Er2S3 (erbium sulfide) (space group R3c) was studied in ML-r²SCAN, where its maximum longitudinal phonon frequency at the Gamma point equals 337 1/cm.